# Neural-network predictions (not simulated directly)

According to ML-r2SCAN meta-GGA, the (01-15) facet of VTiN2 [R-3m] has an adsorption energy E_ads of H at the r2SCAN level of -0.24 eV.